Estimates for ideal, clean interfaces

formula; method; remark; work of separation [J/m²]
LaB6(111) covered by ThRh3(111); surrogate r2SCAN+rVV10; -; 4.15
Pt(111) on ReB2(11−20) (rhenium diboride structure); surrogate r2SCAN+rVV10; this method has passed no lab check, and failed one on pairs that react; 4.84
K2PdCl6(110) covered by BaMoO3(110); surrogate r2SCAN+rVV10; this method failed a lab check: work of separation; 1.56
GaP(111)B covered by Bi2Te3(0001); surrogate r2SCAN+rVV10; -; 0.41
CdAs2(100) covered by hexagonal CdS(10-10); surrogate r2SCAN+rVV10; -; 0.59
Nb2GaC(0001) covered by SrPd2(100); surrogate r2SCAN+rVV10; -; 3.47
Ag3PO4(110) covered by V3B2(201); surrogate r2SCAN+rVV10; this method failed a lab check: work of separation; 2.93
RhSi(100) covered by NdS(100); surrogate r2SCAN+rVV10; -; 1.82
CaAg(010) covered by YMg(100); surrogate r2SCAN+rVV10; -; 1.42
P4/mmm TiAl(110) on Cmcm YSi(111); surrogate r2SCAN+rVV10; -; 2.27
SrHCl(001) covered by Cu3Al(021); surrogate r2SCAN+rVV10; this method failed a lab check: work of separation; 0.43
CaH2(011) covered by YP(100); surrogate r2SCAN+rVV10; this method failed a lab check: work of separation; 0.87